Approximate values: calculated results with some random noise added.

Note on a vanadium atom occupying a silicon lattice site next to a fluorine atom occupying a carbon lattice site in 4H-silicon carbide (P6_3mc): complex binding energy (neutral pair from neutral constituents, isolated defects minus complex) with approximate HSE is 2.36 eV.
Approximate PBE0 triple acceptor level (−2/−3) above Ev for the Ti_Mg–B_Mg pair in MgO (magnesium oxide) (remark: B_Mg–Ti_Mg(-2) has rearranged away from the named sites; the host may rearrange around B_Mg–Ti_Mg(-2); some electrons of B_Mg–Ti_Mg(-2) may be the host's own; B_Mg–Ti_Mg(-3) can rearrange into a lower defect; B_Mg–Ti_Mg(-3) has rearranged away from the named sites; the host may rearrange around B_Mg–Ti_Mg(-3); some electrons of B_Mg–Ti_Mg(-3) may be the host's own; B_Mg–Ti_Mg can rearrange into a lower defect): about 6.36 eV.
Property: energy of the highest-lying transition state in which the impurity atom moves; system: F migration by the vacancy mechanism in GeO2 (P42/mnm, rutile, on O's site, paired with a vacancy of O, charge +3) (remark: The guest and the vacancy have formal charges of one sign, so they may repel, and be kept together only by the definition); approximate HSE value: about 1.64 eV.
Applied to Si migration by the interstitial mechanism in BN (F-43m, zinc-blende, charge 0) (remark: At the highest saddle the closed shell isn't the lowest electronic state), approximate r²SCAN gives the Em (3D) as 5.61 eV.
Modelling the V_O–N_O pair in MgO (magnesium oxide) (remark: N_O–v_O(+5) may not be converged) with approximate r²SCAN, one finds that the transition level (+5/+2) above Ev is about -0.5 eV.
The approximate r²SCAN data give the Em (3D) for He_i diffusion in Ta (tantalum) (Im-3m, bcc) as 0.14 eV.
We report the approximate HSE complex binding energy (neutral pair from neutral constituents, isolated defects minus complex) for the Te_P–O_P pair in GaP (gallium phosphide) (remark: the host may rearrange around O_P–Te_P(0)) as about 1.6 eV.
Turning to the Zn_Al–O_N pair in AlN (aluminum nitride) (remark: at or just beyond a band edge in HSE06), the approximate HSE transition level (0/−2) above Ev amounts to 5.6 eV.
As for the V_Ga–N_P pair in GaP (gallium phosphide) (remark: N_P–v_Ga can rearrange into a lower defect; v_Ga can rearrange into a lower defect), the complex binding energy (N_P⁰ + V_Ga⁻³ -> (N_P–V_Ga)⁻³, isolated defects minus complex) with approximate r²SCAN comes out at 0.61 eV.
